Learned estimates of DFT results for real and hypothetical materials (not calculations)

ML-r²SCAN run on tetragonal Ga5IrHf [P4/mmm] finished: spectral width of the hyperbolic regime = 0.000 eV
ML-r²SCAN run on orthorhombic ordered Sr0.75Ca0.25O [Pna2_1] finished: mean phonon frequency = 238 1/cm
ML-r²SCAN+rVV10 and r²SCAN run on orthorhombic TmCsGeTe4 [P2_12_12_1] finished: largest ωLO among the polar modes = 243 1/cm
ML-r²SCAN run on monoclinic Ga2AgSc2 [C2/m] finished: compressional wave velocity = 5.12 km s⁻¹
ML-r²SCAN run on trigonal VLi2S2 [P-3m1] finished: r2SCAN band gap before spin-orbit correction = 1.82 eV
ML-r²SCAN run on hexagonal Al4Si4BiB2Ru2 [P-6m2] finished: μ0M = 0.023 T
ML-r²SCAN run on tetragonal SnAg4MgSr2Sb2 [P-4m2] finished: Im ε_inter at ħω = 5 eV = 5.52
ML-r²SCAN run on Ba2ErNbO6 [P21/c], at 300 K finished: τ_median of heat-conducting phonons = 1.99 ps
ML-r²SCAN run on tetragonal Ir2NiRu [P4/mmm] finished: reflectivity at the dip = 72.9 %
ML-r²SCAN run on monoclinic ULi2Te2O10 (110) surface [C2/m] finished: estimated surface gap = 1.85 eV
ML-r²SCAN+rVV10 shifted to the HSE06 gap run on orthorhombic ordered Cs1.5KNaLi0.5HgBi2 [Pmm2] finished: ideal PCE at 0.5 μm absorber thickness (direct transitions only) = 11.7 %
ML-r²SCAN with HSE06 band edges run on 1:2 ordered perovskite Nb2MgBa3O9, Co_Mg defect, in the growth that favours it most (remark: further charges may be stable) finished: defect formation energy at the valence band maximum (q = +2) = -3.38 eV
ML-r²SCAN+U and HSE06 run on rhombohedral SnSc2SrO6 [R3] finished: wavenumber ν̃ of the most intense IR line = 387 1/cm
ML-r²SCAN run on tetragonal RhNi2Ta2 [P4/mbm] finished: elastic constant C66 = 128.6 GPa
ML-r²SCAN+U+rVV10 run on monoclinic C10H18IrN4O10 [C2/m] finished: splitting between the top valence band and the next same-spin band = 0.102 eV
ML-r²SCAN run on rhombohedral CoRu5Ta4 [R32] finished: ρλ figure of merit along the worst transport axis = 32.7 ×10⁻¹⁶ Ω m²